Estimates, from a fitted model

Columns: ML-estimated average volume per atom [Å³ per atom]; ML-estimated θ_D [kelvin]; ML-estimated bulk modulus K [GPa]
Y5O7 | 14.9 486 147
Cs3TaMoCl12 | 30 135 11.1
LuLiO2 | 12.2 409 110
Cr6NaH4O2F6 | 10.6 399 59
NbS0.04Se1.96 | 22 223 47.8
ICl3O | 26 143 11.0
Mg2BaAs2 (P-3m1) | 27 317 44.8
SnAg2CdS4 | 24 204 51
Ca2Rb5GeH13 | 17.6 267 18.6
SmTa2Bi0.96Gd0.04O8 | 13.4 377 144
SnLi10Cl4O5 | 12.6 466 49.3
Hf0.3Re2Eu0.7 | 18.6 215 171
CuH5C3INO | 12.7 214 13.6
PH4CuCl3 | 15.2 228 16.7
NiRu3 | 13.0 501 275
CrTeH4N2O | 12.5 260 20.7
TiKCs2Br6 | 36 131 13.7
BiCa | 32 170 36.2
Ti5Se4 | 18.2 335 77
TbNaSiO4 | 13.0 474 100
AlTeH5C5I6N | 24 134 9.9
K4CaNO5Cl | 19.2 276 28.7
SmNa3C3O9 | 12.1 404 58
MgGeGaN3 | 11.8 625 167
W3Re2Sr8O24 | 13.3 344 95
CaZnGe | 21 338 57
PSeN9 | 17.0 192 8.1
DyAs4HO12 | 12.8 377 67
Ga0.99Bi0.01 | 19.4 295 60
MoCr5Li2O19 (P2_1/c) | 13.9 317 27.7
H4RuC5IBrO5 | 15.3 194 10.7
Ca3Fe0.9P0.1RhO6 | 11.9 456 145